Formula & Functional & Remark & eWF [eV] \\
\hline
crystalline Au$_3$Ni on an a-Al$_2$O$_3$ substrate & ML-r2SCAN & a learned potential made the glass; this method failed a lab check & 5.15 \\
crystalline OsRu on an a-ZrO$_2$ substrate & ML-r2SCAN & a learned potential made the glass; this method failed a lab check & 4.60 \\
largely disordered Ta3Ni on amorphous Al2O3 & ML-r2SCAN & a learned potential made the glass; this method failed a lab check & 3.94 \\
ZnRu on an a-SiO$_2$ substrate & ML-r2SCAN & a learned potential made the glass; this method failed a lab check & 3.91 \\
CrTa on amorphous SiO2 & ML-r2SCAN & a learned potential made the glass; this method failed a lab check & 4.02 \\
largely disordered Ti$_3$Sc on an a-HfSiO$_4$ substrate & ML-r2SCAN & a learned potential made the glass; this method failed a lab check & 3.75 \\
crystalline Zr3NbN4 on amorphous ZrO2 & ML-r2SCAN & a learned potential made the glass; this method failed a lab check & 3.48 \\
Ru$_3$Ti on an a-HfSiO$_4$ substrate & ML-r2SCAN & a learned potential made the glass; this method failed a lab check & 4.40 \\
CdNi on an a-HfO$_2$ substrate & ML-r2SCAN & a learned potential made the glass; this method failed a lab check & 3.82 \\
AlCu on amorphous HfO2 & ML-r2SCAN & a learned potential made the glass; this method failed a lab check & 3.57 \\
Sb$_3$Pt on an a-ZrO$_2$ substrate, interfacial oxygen 2 nm⁻² & ML-r2SCAN & a learned potential made the glass; this method failed a lab check & 4.88 \\
Pt$_3$Ir on an a-SiO$_2$ substrate & ML-r2SCAN & a learned potential made the glass; this method failed a lab check & 5.12 \\